Machine-learning estimates, not calculations

1. wurtzite AlN, S-As pair (S_{N}–As_{Al}): ML-predicted HSE complex binding energy (> 0 is attractive) for Fermi energy at mid-gap -0.01 eV
2. rutile TiO2, Mn-Mg pair (Mn_{Ti}–Mg_{Ti}): ML-HSE complex binding energy (> 0 is attractive) for Mg_{Ti}[0] + Mn_{Ti}[+] → (Mg_{Ti}-Mn_{Ti})[+] 0.32 eV
3. α-Al2O3 [R-3c], Sr on Al's site next to interstitial Co: surrogate HSE complex binding energy (> 0 is attractive) for neutral defects 6.29 eV
4. 3C-GaP, Ti-Be pair (Ti_{Ga}–Be_{Ga}): ML-HSE (remark: shallow levels aren't counted) (0/−) CTL above the VBM 1.31 eV
5. InGaZnO4 [P2/m], Mg on Zn's site next to Ta on Zn's site, an ordered alloy: ML-predicted HSE complex binding energy (> 0 is attractive) for neutral defects 0.06 eV
6. cubic diamond (C), O-F pair (O_{C}–F_{C}): ML-predicted HSE complex binding energy (> 0 is attractive) for F_{C}[0] + O_{C}[0] → (F_{C}-O_{C})[0] 5.55 eV
7. HfSiO4 [I41/amd], C on O's site next to interstitial Be: ML-HSE complex binding energy (> 0 is attractive) for Fermi energy at the conduction band edge -0.21 eV
8. zincite (ZnO), vacancy-Sc pair (V_{Zn}–Sc_{Zn}): surrogate HSE (remark: shallow levels aren't counted) (+/0) CTL above the VBM 0.31 eV